Estimates, from a fitted model

Tl$_{5}$As$_{3}$ -> ML-estimated melting point: 570 K
One useful number: TbGe2Ir0.3Rh1.7 has an ML-estimated bulk modulus B of 160 gigapascals.